Estimates for ideal, clean interfaces

Task: estimate the ML-predicted r2SCAN+rVV10 result for orthorhombic NiSi(001)/orthorhombic CaAg(001).
Answer: interfacial work of separation 2.25 J/m^2

Q: What does ML-predicted r2SCAN+rVV10 give for Pbcn W2C(101) on Im-3m Fe(111)?
A: The interfacial work of separation is 4.8 J/m^2.

Task: estimate the ML-predicted r2SCAN+rVV10 result for 4H SiC(11$\bar{2}$0)/monoclinic Ta$_{2}$O$_{5}$(100).
Answer: interfacial work of separation 2.34 J/m^2

Q: What does ML-predicted r2SCAN+rVV10 give for cubic spinel ZnAl$_{2}$S$_{4}$(111)/γ-Ca$_{2}$GeO$_{4}$(101)?
A: The interfacial work of separation is 1.95 J/m^2.

Task: estimate the ML-predicted r2SCAN+rVV10 result for I4/mcm Ta2Ni(211) on Fm-3m NbN(100).
Answer: interfacial work of separation 3.39 J/m^2

Task: estimate the ML-predicted r2SCAN+rVV10 result for body-centered cubic Nb(110)/orthorhombic TiGe$_{2}$(010).
Answer: interfacial work of separation 3.54 J/m^2

Q: What does ML-predicted r2SCAN+rVV10 give for cubic PrH$_{2}$(111)/hexagonal Ti$_{2}$AlC(0001)?
A: The interfacial work of separation is 2.32 J/m^2.

Q: What does ML-predicted r2SCAN+rVV10 give for Pm-3m Ba3SnO(100) on I4/mmm In(110)?
A: The interfacial work of separation is 1.27 J/m^2.

Q: What does ML-predicted r2SCAN+rVV10 give for hexagonal MoP(10$\bar{1}$0)/tetragonal NdOBr(001) (remark: this method failed a lab check: work of separation)?
A: The interfacial work of separation is 0.27 J/m^2.

Task: estimate the ML-predicted r2SCAN+rVV10 result for R-3m GaGeTe(0001) on Immm Sr2PdO3(001).
Answer: interfacial work of separation 0.39 J/m^2

Task: estimate the ML-predicted r2SCAN+rVV10 result for P21/c Co2Al9(001) on I-42m Cu2CdSnTe4(001) (remark: this method failed a lab check: work of separation).
Answer: interfacial work of separation 1.33 J/m^2

Q: What does ML-predicted r2SCAN+rVV10 give for Pm-3m PdCu3(111) on I4/mmm BaO2(001) (remark: this method failed a lab check: work of separation)?
A: The interfacial work of separation is 0.87 J/m^2.

Task: estimate the ML-predicted r2SCAN+rVV10 result for I4/mmm WSi2(101) on P4mm BaTiO3(100) (remark: this method failed a lab check: work of separation).
Answer: interfacial work of separation 1.81 J/m^2

Q: What does ML-predicted r2SCAN+rVV10 give for t-ZrO$_{2}$(001)/trigonal CaSb$_{2}$O$_{6}$(10$\bar{1}$2)?
A: The interfacial work of separation is 1.59 J/m^2.

Task: estimate the ML-predicted r2SCAN+rVV10 result for cubic FeNi$_{3}$(111)/bct In(101).
Answer: interfacial work of separation 2.52 J/m^2

Q: What does ML-predicted r2SCAN+rVV10 give for P63/mmc Ti2InN(0001) on P6/mmm ZrB2(0001)?
A: The interfacial work of separation is 7.95 J/m^2.

Q: What does ML-predicted r2SCAN+rVV10 give for B2 NdCd(111)/3C-Ag(100)?
A: The interfacial work of separation is 1.99 J/m^2.

Q: What does ML-predicted r2SCAN+rVV10 give for P-3m1 TiSe2(0001) on P-6m2 NbN(10-10)?
A: The interfacial work of separation is 0.5 J/m^2.

Task: estimate the ML-predicted r2SCAN+rVV10 result for orthorhombic Zn$_{2}$SnO$_{4}$(100) [spinel (110)]/cuprite Cu$_{2}$O(110).
Answer: interfacial work of separation 1.78 J/m^2

Q: What does ML-predicted r2SCAN+rVV10 give for orthorhombic YSi(010)/tetragonal Sn(101)?
A: The interfacial work of separation is 1.67 J/m^2.

Q: What does ML-predicted r2SCAN+rVV10 give for cubic antiperovskite Na$_{3}$OCl(100)/ε-GaSe(0001)?
A: The interfacial work of separation is 0.33 J/m^2.

Q: What does ML-predicted r2SCAN+rVV10 give for orthorhombic SrHfO$_{3}$(101)/tetragonal PbTiO$_{3}$(100)?
A: The interfacial work of separation is 3.03 J/m^2.

Task: estimate the ML-predicted r2SCAN+rVV10 result for tetragonal MoO$_{2}$(001)/CaFe2O4-type SrY$_{2}$O$_{4}$(001) (remark: this method failed a lab check: work of separation).
Answer: interfacial work of separation 1.9 J/m^2

Task: estimate the ML-predicted r2SCAN+rVV10 result for orthorhombic SrHfO$_{3}$(010)/tetragonal BiOI(001).
Answer: interfacial work of separation 0.49 J/m^2

Q: What does ML-predicted r2SCAN+rVV10 give for γ-Ni(100)/cubic LaSb(100)?
A: The interfacial work of separation is 2.39 J/m^2.

Q: What does ML-predicted r2SCAN+rVV10 give for hexagonal Ti$_{2}$InN(10$\bar{1}$0)/hexagonal Mo$_{2}$GaC(10$\bar{1}$2)?
A: The interfacial work of separation is 3.3 J/m^2.

Task: estimate the ML-predicted r2SCAN+rVV10 result for MgCu2-type YPt$_{2}$(110)/hexagonal HfB$_{2}$(10$\bar{1}$1).
Answer: interfacial work of separation 3.49 J/m^2

Q: What does ML-predicted r2SCAN+rVV10 give for Fm-3m Pt(100) on F-43m InP(100) (remark: this method failed a lab check: work of separation)?
A: The interfacial work of separation is 3.83 J/m^2.

Q: What does ML-predicted r2SCAN+rVV10 give for cubic LaMg(100)/tetragonal MoSi$_{2}$(110)?
A: The interfacial work of separation is 2.67 J/m^2.

Q: What does ML-predicted r2SCAN+rVV10 give for tetragonal ZrAl$_{3}$(001)/trigonal NiTe$_{2}$(0001)?
A: The interfacial work of separation is 1.38 J/m^2.

Q: What does ML-predicted r2SCAN+rVV10 give for Cmce Ga(100) on R-3m KErS2(10-14) (remark: this method failed a lab check: work of separation)?
A: The interfacial work of separation is 0.67 J/m^2.

Task: estimate the ML-predicted r2SCAN+rVV10 result for hexagonal MoC(10$\bar{1}$0)/tetragonal LaOF(100) (remark: this method failed a lab check: work of separation).
Answer: interfacial work of separation 0.83 J/m^2